{"compound": "Ag2AlKS3Te4Tl", "space_group": "P2_1", "method": "ML-r²SCAN+rVV10", "remark": "without LO-TO splitting", "highest phonon wavenumber at q = 0 (without LO–TO splitting) [1/cm]": 420}
{"compound": "YGaS3", "space_group": "P21/c", "system": "at 300 K", "method": "ML-r2SCAN", "kL (no isotope scattering) [W/m·K]": 1.61}
{"compound": "B4CaS7", "space_group": "Pmn2_1", "system": "substitutional Li on the Ca site", "method": "ML-DD-RSH-CAM", "remark": "further charges may be stable", "donor level (0/+1) above Ev [eV]": 0.26}
{"compound": "In0.5Al0.3125Ga0.1875As/MgSe, strained to In0.875Al0.125As (001)", "method": "ML-HSE06+SOC", "remark": "this method failed a lab check", "valence band offset of In0.5Al0.3125Ga0.1875As with respect to MgSe [eV]": 1.69}
{"compound": "non-crystalline Al14.8Lu12.8Y12.4O60", "method": "ML-r²SCAN+rVV10", "remark": "a learned potential made the glass", "modulus of elasticity [GPa]": 120}
{"compound": "Ga2Si2Zr5(211) slab", "space_group": "Imma", "method": "ML-r2SCAN", "workfunction [eV]": 3.84}
{"compound": "Ba2CaP2", "space_group": "Ibam", "system": "P-site vacancy", "method": "ML-DD-RSH-CAM", "remark": "further charges may be stable", "donor level (0/+1) above Ev [eV]": 1.63}
{"compound": "Cr(110) on YPO4(100) (zircon structure)", "method": "ML-r²SCAN+rVV10", "remark": "this method failed a lab check", "work of interfacial separation per unit area [J m-2]": 1.10}